Machine-learning estimates for known or invented materials (not first-principles results):

[ML-r2SCAN] crystalline MoVN2 on amorphous SiO2 (remark: a learned potential made the glass; this method failed a lab check): effective work function (EWF) = 3.8 eV
[ML-r2SCAN] Cr4Sc3 (I4/mmm): G = 53 GPa
[ML-RPBE] (01-11) FeN6Ti3Zn2 surface (P3m1): ΔE_H (RPBE) = -0.6 eV
[ML-r2SCAN] Ba5N6Si2 (C2/c) (remark: without LO-TO splitting): highest phonon wavenumber at q = 0 (without LO–TO splitting) = 828 cm-1
[ML-r2SCAN] amorphous SiO2–HfO2 dielectric stack whose bismuth oxide interlayer contains 10.9×10¹⁴ cations per square centimetre (remark: a learned potential made the glass; this method failed a lab check; the HfO2 is largely crystalline): shift in threshold voltage = -0.72 V
[ML-r2SCAN+rVV10 with HSE06 band edges] 1L-Bi2Se3/Ir(100) (remark: this method failed a lab check): φ_Bn = -0.5 eV
[ML-r2SCAN] Pt3Rh7 (C2/m): free-carrier plasma frequency = 7.7 eV
[an ML model of the study of adsorption in HSE06 (starting from r2SCAN's structures)] (110) AlSc surface (Pm-3m): E_ad of O using HSE06 = -2.8 eV